Surrogate-model predictions

{"formula": "I4/mmm TiAl3(101) on Fm-3m Pd(111)", "xc": "ML-estimated r2SCAN+rVV10", "work of separation W_sep [J/m^2]": 4.7}
{"formula": "SnO2(101) covered by YSi(010)", "xc": "ML-estimated r2SCAN+rVV10", "remark": "this method failed a lab check: work of separation", "work of separation W_sep [J/m^2]": 3.2}
{"formula": "Tb(10-10) covered by SrNbO3(010)", "xc": "ML-estimated r2SCAN+rVV10", "work of separation W_sep [J/m^2]": 2.9}
{"formula": "Zr3O(0001) covered by CoSi2(111)", "xc": "ML-estimated r2SCAN+rVV10", "work of separation W_sep [J/m^2]": 4.1}